Estimated by a model fitted to DFT

formula	functional	remark	result
hafnium diboride (0001) deposited on chromium monoboride (021)	ML-predicted r2SCAN+rVV10	-	work of separation per unit area 7.02 J m⁻²
tungsten disilicide (110) deposited on actinium (100)	ML-predicted r2SCAN+rVV10	-	work of separation per unit area 2.67 J m⁻²
Ti2GaN (0001) deposited on tantalum(V) nitride (023)	ML-predicted r2SCAN+rVV10	this method failed a lab check: work of separation	work of separation per unit area 3.65 J m⁻²
KYS2 (10-14) deposited on copper aluminum ditelluride (110)	ML-predicted r2SCAN+rVV10	-	work of separation per unit area 0.5 J m⁻²
I4/mcm Ir3Si(101) on P63mc Ru7B3(11-20)	ML-predicted r2SCAN+rVV10	-	work of separation per unit area 4.89 J m⁻²
scandium oxide (100) deposited on gold(I) iodide (001)	ML-predicted r2SCAN+rVV10	-	work of separation per unit area 0.55 J m⁻²
AgLaOS (001) deposited on cubic copper(I) iodide (100)	ML-predicted r2SCAN+rVV10	-	work of separation per unit area 1.23 J m⁻²
I4/mmm In(101) on Fm-3m LaS(100)	ML-predicted r2SCAN+rVV10	-	work of separation per unit area 1.2 J m⁻²
zirconium nitride (100) deposited on magnesium silicide (111)	ML-predicted r2SCAN+rVV10	this method failed a lab check: work of separation	work of separation per unit area 1.11 J m⁻²
Al5C3N (0001) deposited on InGaO3 (0001)	ML-predicted r2SCAN+rVV10	-	work of separation per unit area 1.31 J m⁻²
C-terminated antiperovskite-structured Ti3AlC (001)/tantalum (110) interface	ML-predicted r2SCAN+rVV10	this method has passed no lab check, and failed one on pairs that react	interface separation energy 4.2 J m⁻²
tantalum dioxide (100) deposited on B13C2 (0001)	ML-predicted r2SCAN+rVV10	-	work of separation per unit area 3.68 J m⁻²